formula	symmetry	functional	static k value
Ir$_2$S$_3$ (diiridium trisulfide)	R$\bar{3}$c, rhombohedral	ML-r²SCAN	17.2
Ca$_{16}$Mg$_4$PtSe$_2$S$_{17}$	P$\bar{1}$, triclinic	ML-r²SCANh	13.4